The following values are all machine-learning estimates of the named functional's results, rather than calculations or measurements. Some random noise has been added.

In the surrogate r2SCAN description of Ti2N(111) (anti-rutile structure) covered first with Zr at 1.00 monolayer coverage and then with Mg(0001) (remark: not checked against measurements), the relaxed work of separation (cost per unit area of detaching the film, with the impurity on the more favourable face) is 2.1 J/m2.
With surrogate r2SCAN, the work of separation (relaxed, with the impurity staying on whichever surface gives the lower energy) for rock salt-type NaCl(001) covered first with F at a dose of 1.1e15 cm^-2 and then with Ta(110) (remark: not checked against measurements) is 0.1 J/m².
Applied to one Sc atom in place of a host Si atom and a single Co atom replacing Si on neighbouring sites in Si (Fd-3m) (remark: all defects neutral), surrogate HSE06 gives the pair binding energy as about 1.2 eV.
Checked the surrogate r2SCAN interfacial segregation energy for Ru at an interstitial site placed at the LaC2-on-Si(001) interface (remark: an idealized interface) and got about -2.1 eV.
For the binding energy (neutral pair relative to its separate neutral parts, positive if bound) of In occupying one Mo site in the first coordination shell of an added Sc atom on top of the layer in monolayer MoS2, surrogate HSE06 yields 2.6 eV.
What does surrogate r2SCAN+rVV10 give for the impurity-modified work of separation of a layer of CuZn(110) on a substrate of K2NiF4-type Sr2TiO4(001) with H at 4.4 atoms per nm² sandwiched between them (remark: this method failed a lab check: a work of adhesion's change between two substrates)? 0.7 J/m².
The surrogate r2SCAN number for the relaxed separation work (lower of the values for leaving the impurity on the film or on the substrate) of the interface between Ru(0001) and delafossite-type PdCoO2(01-12) containing 0.42 ML of Cl (remark: not checked against measurements) is 0.3 J/m2.
In this work, the pair binding energy for the 1NN complex of the Pd interstitial with Zr occupying one Si site in SiGe (remark: all defects neutral) at the surrogate HSE06 level is 1.18 eV.
For the impurity-modified work of separation of an interface holding 8.9 atoms of H per square nanometre between Sn(100) and VC(110) (rock salt structure) (remark: not checked against measurements), surrogate r2SCAN yields about 0.4 J/m2.
With exchange and correlation described by surrogate r2SCAN, the segregation energy (final minus initial energy as the dopant leaves the semiconductor interior for the best interface site) for the Pt_i defect sitting between the W film and the Si(111) surface (remark: an idealized interface) is -2.2 eV.
Entry for the first-neighbour pair formed by Nb substituting for Ge and Nb occupying one Ge site in GeO2 (P3121): surrogate HSE06 neutral-pair binding energy = about 0.40 eV.
Modelling a vacant O site in the first coordination shell of the Co-on-Ti substitution in TiO2 (I41/amd) with surrogate HSE06, one finds that the neutral complex binding energy is 3.0 eV.
With exchange and correlation described by surrogate HSE06, the binding energy (separated minus paired, all defects neutral) for Hf at a site normally held by Ge in the first coordination shell of N at a site normally held by Ge in germanium is about 2.5 eV.
System: a monovacancy with one P substituted in its first shell in germanium with an extra Ti atom between lattice sites attached; functional: surrogate HSE06; trap binding energy (last interstitial only, all species neutral, positive if trapped): about 3.5 eV.
For reference, the surrogate HSE06 pair binding energy (neutral charge states, negative if unbound) for a defect pair in bulk 2H-MoS2 with substitutional P on the S site next to Re substituting for Mo is 0.7 eV.
Using surrogate r2SCAN, we find that the dopant segregation energy (positive if the dopant prefers the semiconductor interior to every interface site) for Mo at an interstitial site at the interface of SiGe(001) with an overlayer of amorphous Dy0.9Si0.1O1.55 (remark: an idealized interface; a learned potential made the glass) is -3.3 eV.
Going by surrogate HSE06, the full dissociation energy (cost of separating the cluster into a vacancy and individual dopants, all neutral) for a monovacancy with two Be substituted in its first shell in silicon should be 3.40 eV.
